Rough figures, taken from calculations and perturbed at random

With approximate HSE06, we obtain for the Zn_Si-O_i pair in silicon a pair binding energy (Zn_Si(0) + O_i(0) → Zn_Si–O_i(0)) of 1.05 eV.

Calculations on W replacing a Hf atom beside C replacing an O atom in HfZrO4 in Pc (an ordered alloy) with approximate HSE06 yield a binding energy of the -2 complex of 0.29 eV.

Calculations on C substituting for O with one F atom in place of a host O atom as its nearest neighbour in α-Al2O3 in R-3c with approximate HSE06 yield a transition level above valence band (+3/+2) of 2.6 eV.

With approximate r2SCAN, we obtain for migration of interstitial cobalt in WS2 in P63/mmc (bulk 2H, charge +1, unpaired electrons: 2) a migration barrier (within the (0 0 1) plane) of 0.36 eV.

With approximate HSE06, we obtain for the N_O-Sr_Hf complex in m-HfO2 (remark: N_O–Sr_Hf(0) has rearranged away from the named sites; the host may rearrange around N_O–Sr_Hf(0)) a ε(+2/0) referenced to the valence band edge of 1.93 eV.

Calculations on phosphorus replacing a silicon atom paired with a Si_Hf substitution in HfSiO4 in I41/amd with approximate HSE06 yield a binding energy of the neutral pair of 2.4 eV.

Calculations on W migration by the interstitial mechanism in CaF2 in Fm-3m (fluorite-type, charge +2) with approximate r2SCAN (remark: 4 of the search's elastic bands or relaxations gave no result, which could hide a lower path; r2SCAN's barrier changed by -0.58 eV from the smaller supercell to the larger, so it may not be converged in the cell's size; The program warned of excitonic_instability at the lowest form or on the highest hop, so an electronic state may not be the lowest; At the highest saddle the closed shell isn't the lowest electronic state) yield an energy barrier for diffusion (excluding formation) (in all three dimensions) of 4.03 eV.

With approximate r2SCAN, we obtain for Mn_i [+2] in ZnS in F-43m (zinc-blende, unpaired electrons: 5) a migration energy (in all three dimensions) of 0.53 eV.

Calculations on a complex of substitutional Ga on the In sublattice and a H interstitial in bixbyite In2O3 with approximate HSE06 yield a complex binding energy with E_F at mid-gap of -0.15 eV.

Calculations on the +4 state of Sn in interstitial configuration in rhombohedral YOF with approximate HSE06 (remark: The r2SCAN search in the smaller supercell gave a path whose top lies 0.7 eV above this path's highest saddle in that same cell; In r2SCAN a form with the displaced host atom further from the guest, or the host further rearranged, lies up to 0.1 eV below the lowest compact form; In r2SCAN the search met a form with two or more host atoms on other elements' sites, 3.7 eV under the path's top; The r2SCAN search in 96 sites also met a path whose top is at only about 2.3 eV; The lowest form's or the saddle's largest moves, in the smaller cell and then in HSE06, add up to over 0.8 Å, so HSE06's value is less sure) yield a migration barrier (within the (0 0 1) plane) of 2.93 eV.

Calculations on the first-neighbour pair formed by substitutional Ga on the Ge site and Ga substituting for Ge in tetragonal GeO2 with approximate HSE06 yield a complex binding energy for total charge 0 of 0.31 eV.

With approximate HSE06, we obtain for the F_O-H_i pair in rhombohedral LaAlO3 a transition level above valence band (+2/0) of 3.52 eV.